Crystal & Space group & Case & Functional & Result \\
\hline
Sr3Mg2Cu2P4 & #164 & - & ML-r2SCAN shifted to the HSE06 gap & birefringence at 589 nm 0.36 \\
ordered Ba0.75Ca0.25CoPtC2 & #8 & - & ML-r2SCAN meta-GGA & 13 component of the elastic stiffness tensor in Voigt notation 59 GPa \\
NaLi3TlCd4In3Se12 & #62 & evaluated at temperature T = 300 K & ML-r2SCAN+rVV10 & phonon frequency below which 90% of the heat is carried 77 cm⁻¹ \\
Cu3P2O7 & Imma & - & ML-r2SCAN shifted to the HSE06 gap & RI at 589 nm 1.93 \\
MgBeSeS & #73 & - & ML-r2SCAN+rVV10 & volume 19.1 A^3/atom \\
La2MnIr3Si4 & #115 & - & ML-r2SCAN meta-GGA & N(E_F) 0.588 per eV per atom \\
HfCo10Si2 & #63 & - & ML-r2SCAN meta-GGA & resistivity scaling figure of merit ρλ for the best axis 15.2 ×10⁻¹⁶ Ω m² \\
W2NiCu & #146 & - & ML-r2SCAN meta-GGA & width of the hyperbolic frequency range 0.000 eV \\
Fe3NbGe3 & C2/m & - & ML-r2SCAN meta-GGA & rms electron group velocity at E_F 2.17 ×10⁵ m/s \\
Co5Ir2Au & #38 & - & ML-r2SCAN meta-GGA & magnetic polarization J 1.306 T \\
Ca5Co2Zn & I4/mcm & - & ML-r2SCAN meta-GGA & largest sphere-integrated spin magnetisation 1.54 Bohr magnetons \\
CrCo7Ir16W7 & I-4m2 & - & ML-r2SCAN meta-GGA & density of states at the Fermi level 0.599 per eV per atom \\
Na2TeBr6 & #128 & - & ML-HSE06 hybrid DFT & estimated E_g (with SOC) 2.69 eV \\
Sr4Ti6CuSi3O23 & #82 & - & ML-r2SCAN meta-GGA & electron m* (∥ c) 7.0 m_e \\
C8F6Cl2HgN4 & P21/c & - & ML-HSE06 hybrid DFT & estimated lowest direct bandgap including spin-orbit interaction 4.60 eV \\
Sr2AsYO6 & #14 & - & ML-r2SCAN meta-GGA & phonon contribution to the Helmholtz free energy (T = 50 K) 61.3 meV per atom \\